Surrogate-model predictions

[surrogate r²SCAN+rVV10] MAX-phase Ti2GaN(0001) deposited on orthorhombic BaPdS2(010) (remark: this method failed a lab check: work of separation): interfacial work of separation = 3.15 J m-2
[surrogate r²SCAN+rVV10] post-perovskite CaPtO3(110) deposited on tetragonal HfO2(001): interfacial work of separation = 2.18 J m-2
[surrogate r²SCAN+rVV10] orthorhombic MgTi2O5(001) deposited on monoclinic YNbO4(010): interfacial work of separation = 1.19 J m-2
[surrogate r²SCAN+rVV10] rhombohedral Ga2O3(0001) deposited on cubic GaSb(111)A: interfacial work of separation = 0.76 J m-2